Machine-learning estimates, not calculations

{"formula": "W(100) (Im-3m)/TiIr3(110) (Pm-3m) interface", "xc": "ML-predicted r²SCAN+rVV10", "separation work [J/m^2]": 5.93}
{"formula": "Pm-3n V3Sb(111) on R-3 CrGeTe3(0001)", "xc": "ML-predicted r²SCAN+rVV10", "remark": "this method failed a lab check: work of separation", "separation work [J/m^2]": 2.2}
{"formula": "SrS2(100) (I4/mcm)/BaTiO3(100) (P4mm) interface", "xc": "ML-predicted r²SCAN+rVV10", "separation work [J/m^2]": 1.14}
{"formula": "Cr3C2(001) (Pnma)/RuSb2(010) (Pnnm) interface", "xc": "ML-predicted r²SCAN+rVV10", "remark": "this method failed a lab check: work of separation", "separation work [J/m^2]": 2.45}